Estimates from a network trained on simulations for possibly hypothetical materials (not first-principles results)

Within ML-r²SCAN with HSE06 band edges, LaGa2 on Si(111), with segregated Al (remark: this method failed a lab check) is found to have an electron barrier of 0.45 eV. Pd2B in contact with diamond(100) was studied in ML-r²SCAN with HSE06 band edges (remark: this method failed a lab check), where its electron barrier equals 4.42 eV. Ta5Sb4 on InP(001) was studied in ML-r²SCAN with HSE06 band edges (remark: this method failed a lab check), where its electron barrier equals 0.42 eV. TiAl3 in contact with InGaAs2(001) was studied in ML-r²SCAN with HSE06 band edges (remark: this method failed a lab check), where its electron barrier equals -0.19 eV. YZn3 in contact with Si(110), with Ca segregation was studied in ML-r²SCAN with HSE06 band edges (remark: this method failed a lab check), where its electron barrier equals 0.38 eV. Within ML-r²SCAN with HSE06 band edges, ScCu in contact with InAlAs2(001) (remark: this method failed a lab check) is found to have an electron barrier of 0.26 eV. PtTe on Si(110) was studied in ML-r²SCAN with HSE06 band edges (remark: this method failed a lab check), where its electron barrier equals 0.66 eV. TiZn3 in contact with SiGe(100) was studied in ML-r²SCAN with HSE06 band edges (remark: this method failed a lab check), where its electron barrier equals 0.50 eV. ScGa2 in contact with InGaAs2(110) was studied in ML-r²SCAN with HSE06 band edges (remark: this method failed a lab check), where its electron barrier equals -0.22 eV. Within ML-r²SCAN with HSE06 band edges, Zr2Ag in contact with AlGaN2(000-1) (remark: this method failed a lab check) is found to have an electron barrier of 1.14 eV. Within ML-r²SCAN with HSE06 band edges, Ni3Ge in contact with ZnS(001) (remark: this method failed a lab check) is found to have an electron barrier of 1.37 eV. Rh3Se8 in contact with Ge(100) was studied in ML-r²SCAN with HSE06 band edges (remark: this method failed a lab check), where its electron barrier equals 0.46 eV. Rh2Sn in contact with InP(100) was studied in ML-r²SCAN with HSE06 band edges (remark: this method failed a lab check), where its electron barrier equals 0.41 eV. Sc5Si3 on Si(110), with segregated B was studied in ML-r²SCAN with HSE06 band edges (remark: this method failed a lab check), where its electron barrier equals 0.31 eV. Within ML-r²SCAN with HSE06 band edges, Ta2Ni on GaN(10-10) (remark: this method failed a lab check) is found to have an electron barrier of 0.69 eV. LaPt5 in contact with Si(100), with Ir segregation was studied in ML-r²SCAN with HSE06 band edges (remark: this method failed a lab check), where its electron barrier equals 0.68 eV. Within ML-r²SCAN with HSE06 band edges, BeCu on 6H-SiC(0001) (remark: this method failed a lab check) is found to have an electron barrier of 1.10 eV. Within ML-r²SCAN with HSE06 band edges, PdZn on InAlAs2(001) (remark: this method failed a lab check) is found to have an electron barrier of 0.59 eV. Within ML-r²SCAN with HSE06 band edges, PdSn in contact with β-Ga2O3(-201) (remark: this method failed a lab check) is found to have an electron barrier of 0.73 eV. Within ML-r²SCAN with HSE06 band edges, AuIn2 on 4H-SiC(000-1) (remark: this method failed a lab check) is found to have an electron barrier of 2.32 eV. Cr3Si in contact with Ge(100) was studied in ML-r²SCAN with HSE06 band edges (remark: this method failed a lab check), where its electron barrier equals 0.57 eV. NbAl3 on Cd2SeTe(001) was studied in ML-r²SCAN with HSE06 band edges (remark: this method failed a lab check), where its electron barrier equals -0.12 eV. Zr5Ge3 in contact with β-Ga2O3(010) was studied in ML-r²SCAN with HSE06 band edges (remark: this method failed a lab check), where its electron barrier equals 0.16 eV. Nb3Sn in contact with Ge(110) was studied in ML-r²SCAN with HSE06 band edges (remark: this method failed a lab check), where its electron barrier equals 0.52 eV.